Estimates for ideal, clean interfaces

According to surrogate r2SCAN+rVV10, Pm-3n V3Sb(110) on Pca21 HfO2(110) (remark: this method failed a lab check: work of separation) has an ideal work of separation of 3.13 J m-2. According to surrogate r2SCAN+rVV10, the Nb₃Au (110) [Pm-3n]/Dy₂O₃ (110) [Ia-3] interface (remark: this method failed a lab check: work of separation) has an ideal work of separation of 2.44 J m-2. At the surrogate r2SCAN+rVV10 level, the Ta (110) [Im-3m]/LiPb (01-12) [R-3m] interface shows an ideal work of separation of 2.14 J m-2. According to surrogate r2SCAN+rVV10, the TbZn (100) [Pm-3m]/K₂Se₃ (010) [Cmc2₁] interface (remark: this method failed a lab check: work of separation) has an ideal work of separation of 2.93 J m-2. According to surrogate r2SCAN+rVV10, the HfZrO₄ (001) [P-1] [baddeleyite (001)]/GdGaO₃ (100) [Pnma] interface has an ideal work of separation of 2.29 J m-2. According to surrogate r2SCAN+rVV10, the LaH₂ (111) [Fm-3m]/HoRh (100) [Pm-3m] interface has an ideal work of separation of 2.67 J m-2. According to surrogate r2SCAN+rVV10, the Nb₃Ge (110) [Pm-3n]/CdCN₂ (01-12) [R-3m] interface (remark: this method failed a lab check: work of separation) has an ideal work of separation of 2.13 J m-2. According to surrogate r2SCAN+rVV10, P63/mcm Hf5Al3N(10-10) on R32 Ni3Se2(10-11) has an ideal work of separation of 2.28 J m-2. According to surrogate r2SCAN+rVV10, the NdSb (100) [Fm-3m]/Pd₃B (001) [Pnma] interface has an ideal work of separation of 2.02 J m-2. At the surrogate r2SCAN+rVV10 level, the interface between Fe (110) and LiGaO₂ (010) (β-NaFeO2 type) (remark: this method failed a lab check: a work of adhesion's change between two substrates) shows an ideal work of separation of 2.01 J m-2. At the surrogate r2SCAN+rVV10 level, the FeCo (110) [Pm-3m]/NbPd₃ (112) [I4/mmm] interface shows an ideal work of separation of 4.19 J m-2. At the surrogate r2SCAN+rVV10 level, the Mo₂N (101) [I4₁/amd]/ZrH₂ (101) [I4/mmm] interface shows an ideal work of separation of 3.06 J m-2. According to surrogate r2SCAN+rVV10, the ThGe (100) [Fm-3m]/K₂O (110) [Fm-3m] interface (remark: this method failed a lab check: work of separation) has an ideal work of separation of 1.51 J m-2. According to surrogate r2SCAN+rVV10, the MgF₂ (100) [P4₂/mnm]/ZnSnO₃ (11-20) [R3c] interface has an ideal work of separation of 2.05 J m-2. According to surrogate r2SCAN+rVV10, the Ni₃Si (111) [Pm-3m]/BaCu₂O₂ (001) [I4₁/amd] interface (remark: this method failed a lab check: work of separation) has an ideal work of separation of 1.3 J m-2. At the surrogate r2SCAN+rVV10 level, R-3 CaPdF6(01-12) on P21 HfZrO4(10-2) [ferroelectric hafnia (210)] shows an ideal work of separation of 0.98 J m-2. According to surrogate r2SCAN+rVV10, Fm-3m Na2Se(111) on Fm-3m K2Se(111) has an ideal work of separation of 0.27 J m-2. According to surrogate r2SCAN+rVV10, the PdAs₂ (111) [Pa-3]/AuZn (111) [Pm-3m] interface has an ideal work of separation of 2.05 J m-2. According to surrogate r2SCAN+rVV10, the interface between RuAl (110) and Si-terminated Mo₃Si (110) (A15 type) (remark: this method has passed no lab check, and failed one on pairs that react) has an ideal work of separation of 4.17 J m-2. At the surrogate r2SCAN+rVV10 level, the SrPd₂ (100) [Fd-3m]/PdGa (100) [P2₁3] interface shows an ideal work of separation of 2.36 J m-2. According to surrogate r2SCAN+rVV10, Y(0001) on Ti-ended Ti2GaC(0001) (211 MAX structure) (remark: this method has passed no lab check, and failed one on pairs that react) has an ideal work of separation of 3.02 J m-2. At the surrogate r2SCAN+rVV10 level, the YB₆ (110) [Pm-3m]/NbPd₃ (001) [I4/mmm] interface shows an ideal work of separation of 3.85 J m-2. According to surrogate r2SCAN+rVV10, the BaMgF₄ (010) [Cmc2₁]/ThCl₄ (101) [I4₁/amd] interface has an ideal work of separation of 0.41 J m-2. According to surrogate r2SCAN+rVV10, the NdB₆ (111) [Pm-3m]/Cs₂P₃ (001) [Fmmm] interface (remark: this method failed a lab check: work of separation) has an ideal work of separation of 0.29 J m-2. According to surrogate r2SCAN+rVV10, the NbB (010) [Cmcm]/ZnF₂ (100) [P4₂/mnm] interface (remark: this method failed a lab check: work of separation) has an ideal work of separation of 2.49 J m-2. According to surrogate r2SCAN+rVV10, the Cu₁₅Si₄ (110) [I-43d]/Ca₃SnO (110) [Pm-3m] interface (remark: this method failed a lab check: work of separation) has an ideal work of separation of 1.89 J m-2. According to surrogate r2SCAN+rVV10, the Hf₂S (0001) [P6₃/mmc]/CuS (0001) [P6₃/mmc] interface has an ideal work of separation of 4.64 J m-2. According to surrogate r2SCAN+rVV10, the Gd₂O₃ (110) [Ia-3]/Sr₂SnS₄ (100) [Ama2] interface has an ideal work of separation of 0.98 J m-2. According to surrogate r2SCAN+rVV10, the ZnO (0001)B [P6₃mc]/Th₃N₄ (0001) [R-3m] interface has an ideal work of separation of 1.89 J m-2. At the surrogate r2SCAN+rVV10 level, the ThRh₃ (100) [Pm-3m]/GdSb (100) [Fm-3m] interface shows an ideal work of separation of 3.7 J m-2. According to surrogate r2SCAN+rVV10, P4/mmm CoPt(001) on P63/mcm Hf5Si3(10-10) has an ideal work of separation of 5.28 J m-2. At the surrogate r2SCAN+rVV10 level, the NiSb (10-10) [P6₃/mmc]/HfO₂ (111) [Fm-3m] interface (remark: this method failed a lab check: work of separation) shows an ideal work of separation of 0.37 J m-2.